Surrogate-model predictions

According to surrogate hybrid DFT (HSE06), the Mg<sub>Si</sub>-Cl<sub>i</sub> complex in sinoite (disilicon dinitride oxide) has a binding energy of the complex ((Mg<sub>Si</sub>–Cl<sub>i</sub>)<sup>-2</sup> formed from Mg<sub>Si</sub><sup>-2</sup> + Cl<sub>i</sub><sup>0</sup>, isolated defects minus complex) of 0.92 eV.
At the estimated hybrid DFT (HSE06) level, As on Si's site next to interstitial Si in zinc-blende SiGe (space group F-43m) (an ordered alloy) (remark: shallow levels aren't counted) shows a (+3/+1) charge transition level below the CBM of 1 eV.
At the surrogate DFT (r2SCAN) level, tin-vacancy-assisted migration of tin-site rhenium in rutile tin dioxide (space group P4<sub>2</sub>/mnm) (q=-1) shows a migration barrier of 3.79 eV.
According to ML-estimated hybrid DFT (HSE06), the Se<sub>O</sub>-Ta<sub>Hf</sub> complex in monoclinic ordered Hf<sub>0.5</sub>Zr<sub>0.5</sub>O<sub>2</sub> (space group Pc) (atomically ordered alloy) has a binding energy of the complex (neutral pair from neutral constituents, isolated defects minus complex) of 0.46 eV.